Predictions of a model fitted to DFT for possibly hypothetical materials (not first-principles results).

With ML-r2SCAN, we obtain for monoclinic KLaSeS (P2_1) a second-order elastic constant C44 of 19.9 GPa. With ML-r²SCAN with spin–orbit coupling, we obtain for In3BO6 (R-3) an Eg (r2SCAN+SOC) of 2.33 eV.